Estimated by a model fitted to DFT

{"formula": "anatase TiO2", "case": "N at a site normally held by O in the first coordination shell of substitutional K on the Ti site", "xc": "ML-estimated HSE06", "remark": "shallow levels aren't counted", "energy of the -1/-4 transition above the valence band top [eV]": 2.67}
{"formula": "germanium", "case": "extra Fe atom between lattice sites immediately neighbouring the P_Ge substitutional defect", "xc": "ML-HSE06", "remark": "shallow levels aren't counted", "transition level above valence band (+2/+1) [eV]": 0.14}
{"formula": "HfSiO4", "sg": "I41/amd", "case": "nearest-neighbour pair of the Al_Hf substitutional defect and the W-on-Si substitution", "xc": "ML-HSE06", "remark": "shallow levels aren't counted", "transition level for 0/-1 relative to the VBM [eV]": 4.53}
{"formula": "wurtzite GaN", "sg": "P63mc", "case": "Cd_Ga substitution next to a Ti_Ga substitution", "xc": "surrogate HSE06", "remark": "shallow levels aren't counted", "energy of the +1/0 transition above the valence band top [eV]": 0.06}
{"formula": "tetragonal SrTiO3", "case": "N_i defect adjacent to the Na-on-Sr substitution", "xc": "surrogate HSE06", "remark": "shallow levels aren't counted", "+1/0 level, VBM-referenced [eV]": 1.61}
{"formula": "monoclinic ZrO2", "sg": "P21/c", "case": "substitutional Sn on the Zr site and O substituting for Zr side by side", "xc": "estimated HSE06", "remark": "shallow levels aren't counted", "transition level above valence band (+2/+1) [eV]": 1.04}
{"formula": "2H-MoS2", "sg": "P63/mmc", "case": "In on Mo's site next to Nb on Mo's site", "xc": "estimated HSE06", "remark": "shallow levels aren't counted", "-1/-2 ionization level above the VBM [eV]": 0.34}
{"formula": "β-Ga2O3", "case": "1NN complex of C occupying one O site with W occupying one Ga site", "xc": "ML-predicted HSE06", "remark": "shallow levels aren't counted", "transition level above valence band (+7/+6) [eV]": 1.09}
{"formula": "monoclinic HfO2", "case": "O vacancy directly beside a single Be interstitial", "xc": "ML-estimated HSE06", "remark": "shallow levels aren't counted", "thermodynamic charge transition level (0/-1) from the valence band [eV]": 5.09}
{"formula": "rhombohedral LaAlO3", "sg": "R-3c", "case": "C_O-Sc_Al complex", "xc": "ML-predicted HSE06", "remark": "shallow levels aren't counted", "transition level above valence band (+2/0) [eV]": 2.69}
{"formula": "HfZrO4", "sg": "Pc", "case": "P occupying one Hf site and substitutional Ba on the Hf site on neighbouring sites, an ordered alloy", "xc": "surrogate HSE06", "remark": "shallow levels aren't counted", "E(-1/-3) − E_VBM [eV]": 4.64}
{"formula": "h-BN", "case": "Cu_B-La_B complex", "xc": "surrogate HSE06", "remark": "shallow levels aren't counted", "location of ε(+1/0) above the valence band edge [eV]": 1.16}